| Crystal | Functional | Remark | Electron barrier [eV] |
|---|---|---|---|
| amorphous Ta0.9P0.1O2.4 on 4H-SiC | ML-r2SCAN with hybrid band edges | a learned potential made the glass; this method failed a lab check | 0.51 |
| a-Zr0.7Sr0.3O1.7–GaN interface | ML-r2SCAN with hybrid band edges | a learned potential made the glass; this method failed a lab check | 1.73 |
| a-Hf0.6Y0.4O1.54N0.17–GaAs interface | ML-r2SCAN with hybrid band edges | a learned potential made the glass; this method failed a lab check | 1.87 |
| a-Tm0.9Al0.1O1.5–1L-MoS2 interface | ML-r2SCAN with hybrid band edges | a learned potential made the glass; this method failed a lab check; 4f levels left out | 3.30 |
| a-Hf0.8Ho0.2O1.9–4H-SiC interface | ML-r2SCAN with hybrid band edges | a learned potential made the glass; this method failed a lab check; 4f levels left out | 0.74 |
| a-Sc0.7Ta0.3O1.8–1L-MoTe2 interface | ML-r2SCAN with hybrid band edges | a learned potential made the glass; this method failed a lab check | 1.60 |
| a-Al0.9B0.1O1.5–1L-WSe2 interface | ML-r2SCAN with hybrid band edges | a learned potential made the glass; this method failed a lab check | 1.44 |
| a-Sc0.6Zr0.4O1.7–Ge interface | ML-r2SCAN with hybrid band edges | a learned potential made the glass; this method failed a lab check | 2.45 |
| a-Ge2Tm2O7–4H-SiC interface | ML-r2SCAN with hybrid band edges | a learned potential made the glass; this method failed a lab check; 4f levels left out | 0.19 |
| a-Si0.7Mg0.3O1.7–InAlAs2 interface | ML-r2SCAN with hybrid band edges | a learned potential made the glass; this method failed a lab check | 2.84 |
| a-Hf0.9Ca0.1O1.9–1L-MoS2 interface | ML-r2SCAN with hybrid band edges | a learned potential made the glass; this method failed a lab check | 2.63 |
| a-Al0.6Y0.4O0.91N0.39–Ga2AsP interface | ML-r2SCAN with hybrid band edges | a learned potential made the glass; this method failed a lab check | 1.32 |
| a-Y2O3–InAlAs2 interface | ML-r2SCAN with hybrid band edges | a learned potential made the glass; this method failed a lab check | 1.57 |
| a-Ti0.6Sn0.4O2–GaN interface | ML-r2SCAN with hybrid band edges | a learned potential made the glass; this method failed a lab check | 0.36 |
| a-Mg0.9Nb0.1O1.6–4H-SiC interface | ML-r2SCAN with hybrid band edges | a learned potential made the glass; this method failed a lab check | 0.25 |
| a-YO0.91N0.39–3C-SiC interface | ML-r2SCAN with hybrid band edges | a learned potential made the glass; this method failed a lab check | 1.60 |
| a-Mg0.7Si0.3O0.95N0.24–1L-WSe2 interface | ML-r2SCAN with hybrid band edges | a learned potential made the glass; this method failed a lab check | 2.21 |
| a-La2O3–SiGe interface | ML-r2SCAN with hybrid band edges | a learned potential made the glass; this method failed a lab check | 2.15 |
| a-Nb0.7Sn0.3O2.35–GaN interface | ML-r2SCAN with hybrid band edges | a learned potential made the glass; this method failed a lab check | 0.57 |
| a-Ti0.6Sc0.4O1.1N0.47–Ga2AsSb interface | ML-r2SCAN with hybrid band edges | a learned potential made the glass; this method failed a lab check | 0.99 |
| a-Si0.6Zn0.4O1.6–4H-SiC interface | ML-r2SCAN with hybrid band edges | a learned potential made the glass; this method failed a lab check | 0.98 |
| a-GeHfO4–GaN interface | ML-r2SCAN with hybrid band edges | a learned potential made the glass; this method failed a lab check | 1.58 |
| a-B0.8Hf0.2O0.97N0.42–4H-SiC interface | ML-r2SCAN with hybrid band edges | a learned potential made the glass; this method failed a lab check | 2.27 |
| a-Zr0.8Ga0.2O1.63N0.18–GaN interface | ML-r2SCAN with hybrid band edges | a learned potential made the glass; this method failed a lab check | 1.19 |
| a-Ba0.7Al0.3O1.15–1L-MoTe2 interface | ML-r2SCAN with hybrid band edges | a learned potential made the glass; this method failed a lab check | 2.82 |
| a-Tm2Hf2O7–InP interface | ML-r2SCAN with hybrid band edges | a learned potential made the glass; this method failed a lab check; 4f levels left out | 2.62 |
| a-La0.6Sr0.4O1.7–4H-SiC interface | ML-r2SCAN with hybrid band edges | a learned potential made the glass; this method failed a lab check | -0.10 |
| a-SiO2–3C-SiC interface | ML-r2SCAN with hybrid band edges | a learned potential made the glass; this method failed a lab check | 3.78 |
| a-Mg2Ga2O5–InGaAs2 interface | ML-r2SCAN with hybrid band edges | a learned potential made the glass; this method failed a lab check | 1.44 |
| a-Tb0.6Ti0.4O1.7–4H-SiC interface | ML-r2SCAN with hybrid band edges | a learned potential made the glass; this method failed a lab check; 4f levels left out | -0.08 |
| a-TiO2–InAlAs2 interface | ML-r2SCAN with hybrid band edges | a learned potential made the glass; this method failed a lab check | 0.36 |
| a-Sr2Al3–GaN interface | ML-r2SCAN with hybrid band edges | a learned potential made the glass; this method failed a lab check | 0.85 |